Output of a DFT surrogate for possibly hypothetical materials (not simulated directly)

Task: estimate the ML-HSE06 result for AgFeTiSe₃ (Cc).
Answer: estimated least direct gap 1.28 eV